ML-r²SCAN predicts that La4Mo3Pd (No. 25) has a resistivity–mean free path product along the best axis of 15 ×10⁻¹⁶ Ω m². ML-r2SCAN+rVV10 gives Rb3AgZn2Br8 (No. 164) an electron density-of-states effective mass of 0.4 m₀. ML-r²SCAN gives AgBS2 (I-42d) (at 300 K) a median mean free path Λ of thermal energy carriers of 8 nm. ML-HSE06 predicts that W vacancy in Na4WSe4S (P4/nmm) (remark: further charges may be stable) has a transition level ε(1-/0) measured down from the CBM of 0.4 eV. ML-r²SCAN predicts that Sr8InO6 (No. 148) has a mass density of 4.5 g/cm³. ML-r2SCAN+rVV10 gives C14H13CuBr2O10 (No. 2) an energy separation between the two lowest conduction bands of 0.3 eV. ML-r2SCAN+U predicts that Ca2BeFe(CO3)4 (No. 2) (T/K = 300) has a median group velocity v_g of the heat carriers of 3.3 km s⁻¹. ML-r2SCAN+U shifted to the HSE06 gap gives In2CrWO6 (No. 15) an ideal PCE at 0.5 μm absorber thickness (direct transitions only) of 20 %. ML-r²SCAN predicts that SrNb2O4 (Pmmn) has a predicted spin-orbit-corrected direct band-gap energy of 1.6 eV. ML-r²SCAN predicts that MgNi2In3 (No. 164) has a mass density of 7.5 g/cm³. ML-r²SCAN gives Ba20Ru11AtO48 (No. 6) an energy separation to the next valence band of the same spin of 0.01 eV. ML-r2SCAN shifted to the HSE06 gap gives CdSeO4·H2O (No. 14) a direct optical absorption onset E_onset at 10 μm⁻¹ of 6.2 eV.